{"compound": "(010)-oriented TaCa3N3 surface", "space_group": "Cmcm", "method": "an ML model of the study of adsorption in HSE06 (starting from r²SCAN+rVV10's structures)", "hybrid-DFT (HSE06) adsorption energy for *O [eV]": -1.0}
{"compound": "(110)-oriented GaLa4Te3 surface", "space_group": "Pm-3m", "method": "ML-RPBE", "hydrogen adsorption energy calculated with the RPBE functional [eV]": -0.3}